Estimates for ideal, clean interfaces

- cubic PbTiO3(100) with a NaYS2(10-14) overlayer: surrogate r²SCAN+rVV10 interfacial work of separation 1.8 J/m^2
- Ti3SiC2(0001) with a Tb(10-10) overlayer: surrogate r²SCAN+rVV10 interfacial work of separation 3.6 J/m^2
- I41/a HfGeO4(001) on Fm-3m NaH(100): surrogate r²SCAN+rVV10 interfacial work of separation 0.7 J/m^2
- Fm-3m LaMg3(110) on Pnma BaCO3(101): surrogate r²SCAN+rVV10 (remark: this method failed a lab check: work of separation) interfacial work of separation 0.7 J/m^2
- Zr3AlN(021) with a VNi3(001) overlayer: surrogate r²SCAN+rVV10 interfacial work of separation 4.4 J/m^2
- P6/mmm TaB2(10-11) on Fm-3m HfO2(110): surrogate r²SCAN+rVV10 (remark: this method failed a lab check: work of separation) interfacial work of separation 1.6 J/m^2
- I4/mcm Hf2Si(001) on P42/mnm MgSb2O6(100): surrogate r²SCAN+rVV10 (remark: this method failed a lab check: work of separation) interfacial work of separation 5 J/m^2
- Ag2SeO4(001) with a Fe(110) overlayer: surrogate r²SCAN+rVV10 (remark: this method failed a lab check: work of separation) interfacial work of separation 3.1 J/m^2
- Nb4AlC3(0001) with an YCo5(10-10) overlayer: surrogate r²SCAN+rVV10 interfacial work of separation 4.7 J/m^2
- B(11-20) with a GaAs(110) overlayer: surrogate r²SCAN+rVV10 interfacial work of separation 1.5 J/m^2
- Hf(0001) coating on VB(101) (CrB type): surrogate r²SCAN+rVV10 (remark: this method has passed no lab check, and failed one on pairs that react) interfacial work of separation 4.6 J/m^2
- Ba(110) on WSi2(101) (molybdenum disilicide structure): surrogate r²SCAN+rVV10 (remark: this method has passed no lab check, and failed one on pairs that react) interfacial work of separation 2.1 J/m^2
- bcc W(100) with an Yb(110) overlayer: surrogate r²SCAN+rVV10 interfacial work of separation 2.3 J/m^2
- Co2Al9(001) with a Pd(100) overlayer: surrogate r²SCAN+rVV10 interfacial work of separation 4.9 J/m^2
- F-43m AlP(110) on F-43m LiZnP(110): surrogate r²SCAN+rVV10 interfacial work of separation 1.8 J/m^2
- orthorhombic BaTiO3(100) with a CoSn(10-10) overlayer: surrogate r²SCAN+rVV10 (remark: this method failed a lab check: work of separation) interfacial work of separation 1.5 J/m^2
- SrS2(001) with a Ba3SnO(100) overlayer: surrogate r²SCAN+rVV10 (remark: this method failed a lab check: work of separation) interfacial work of separation 2.4 J/m^2
- SrHfO3(101) with a BaNbO3(100) overlayer: surrogate r²SCAN+rVV10 (remark: this method failed a lab check: work of separation) interfacial work of separation 2.9 J/m^2
- K2UO4(001) with a KMgF3(100) overlayer: surrogate r²SCAN+rVV10 interfacial work of separation 0.5 J/m^2
- TaON(100) with a ferroelectric orthorhombic HfO2(100) overlayer: surrogate r²SCAN+rVV10 interfacial work of separation 3.2 J/m^2
- Xe(111) with a BaAg5(11-21) overlayer: surrogate r²SCAN+rVV10 (remark: this method failed a lab check: work of separation) interfacial work of separation 0.2 J/m^2
- SrCaGe(100) with a cubic C(111) overlayer: surrogate r²SCAN+rVV10 interfacial work of separation 1.8 J/m^2
- Ce(111) coating on SrO-ended SrTiO3(001) (cubic perovskite type): surrogate r²SCAN+rVV10 (remark: this method failed a lab check: a work of adhesion's change between two substrates) interfacial work of separation 1.6 J/m^2
- TiO2(101) [P42/mnm] with a ZrRu(110) overlayer: surrogate r²SCAN+rVV10 (remark: this method failed a lab check: work of separation) interfacial work of separation 2.7 J/m^2